Estimates for ideal, clean interfaces

LiPd(10-10) (P-6m2) deposited on Cu2CdSnS4(001) (I-42m) by ML-estimated r²SCAN+rVV10 (remark: this method failed a lab check: work of separation) -> interface separation energy 1.49 J m-2
NdPt2(111) (Fd-3m) deposited on SrAl4O7(100) (C2/c) by ML-estimated r²SCAN+rVV10 (remark: this method failed a lab check: work of separation) -> interface separation energy 1.8 J m-2
TaS2(0001) (P6_3/mmc) deposited on Ta2Si(112) (I4/mcm) by ML-estimated r²SCAN+rVV10 -> interface separation energy 2.57 J m-2
Y3Ge4(001) (Cmcm) deposited on Ta2N(10-10) (P-31m) by ML-estimated r²SCAN+rVV10 -> interface separation energy 3.18 J m-2
Pa(101) (I4/mmm) deposited on Mo2C(101) (Pbcn) by ML-estimated r²SCAN+rVV10 -> interface separation energy 5.08 J m-2
Pd3Sn(100) (Pm-3m) deposited on PtCoO2(0001) (R-3m) by ML-estimated r²SCAN+rVV10 -> interface separation energy 4.63 J m-2
NiSb2(010) (Pnnm) deposited on CaF2(111) (Fm-3m) by ML-estimated r²SCAN+rVV10 (remark: this method failed a lab check: work of separation) -> interface separation energy 0.21 J m-2
P63/mmc Mo2GaC(0001) on P63/mmc V2GaC(0001) by ML-estimated r²SCAN+rVV10 -> interface separation energy 6.47 J m-2
Nb3Pt(110) (Pm-3n) deposited on Gd2Sn2O7(110) (Fd-3m) by ML-estimated r²SCAN+rVV10 (remark: this method failed a lab check: work of separation) -> interface separation energy 2.62 J m-2
Pt3Sn(111) deposited on AlN(10−10) (wurtzite type) by ML-estimated r²SCAN+rVV10 (remark: this method failed its lab check) -> work of interfacial separation per unit area 2.47 J m-2
Pnma Co2Si(101) on P42/mnm Ti2N(110) by ML-estimated r²SCAN+rVV10 -> interface separation energy 5.17 J m-2
LaSF(101) (P4/nmm) deposited on Ga2Te5(101) (I4/m) by ML-estimated r²SCAN+rVV10 -> interface separation energy 0.54 J m-2
NbRu(110) (P4/mmm) deposited on Ta2N(11-2-1) (P-31m) by ML-estimated r²SCAN+rVV10 -> interface separation energy 4.58 J m-2
Cu(111) deposited on GeO2(0001) (quartz structure) by ML-estimated r²SCAN+rVV10 (remark: this method failed a lab check: a work of adhesion's change between two substrates) -> work of interfacial separation per unit area 0.37 J m-2
Pm-3m HoRh(110) on Fd-3m MgCu2(111) by ML-estimated r²SCAN+rVV10 -> interface separation energy 2.86 J m-2
CsCuO(100) (Cmcm) deposited on TaON(100) (P2_1/c) by ML-estimated r²SCAN+rVV10 -> interface separation energy 0.74 J m-2
Cs2PbCl6(100) (Fm-3m) deposited on SrSb2O6(10-12) (P-31m) by ML-estimated r²SCAN+rVV10 -> interface separation energy 0.34 J m-2
V3B4(110) (Immm) deposited on KBrO3(11-20) (R3m) by ML-estimated r²SCAN+rVV10 (remark: this method failed a lab check: work of separation) -> interface separation energy 3.52 J m-2
Sr(001) deposited on HfC(110) (rock salt type) by ML-estimated r²SCAN+rVV10 (remark: this method has passed no lab check, and failed one on pairs that react) -> work of interfacial separation per unit area 2.44 J m-2
Hf(10-10) (P6_3/mmc) deposited on SrSb2O6(10-11) (P-31m) by ML-estimated r²SCAN+rVV10 (remark: this method failed a lab check: work of separation) -> interface separation energy 4.22 J m-2
ZrSi(010) (Cmcm) deposited on YCuS2(100) (Pnma) by ML-estimated r²SCAN+rVV10 (remark: this method failed a lab check: work of separation) -> interface separation energy 0.89 J m-2
Fm-3m CaO(100) on Fm-3m SrS(100) by ML-estimated r²SCAN+rVV10 -> interface separation energy 0.46 J m-2
SrMg(100) (Pm-3m) deposited on ScGe2(010) (Cmcm) by ML-estimated r²SCAN+rVV10 -> interface separation energy 2.17 J m-2
BeSe(110) (F-43m) deposited on Li3N(10-10) (P6/mmm) by ML-estimated r²SCAN+rVV10 -> interface separation energy 0.48 J m-2